Ca3ZnPt3 (R-3) / ML-r²SCAN / atomisation energy per atom: 4.41 eV atom⁻¹